Estimated by a model fitted to DFT

According to estimated HSE06, the first-neighbour pair formed by Si substituting for Hf and the Fe-on-Hf substitution in HfO2 (space group Pca21) (remark: shallow levels aren't counted) has a ε(+1/0) − E_V of 0.98 eV.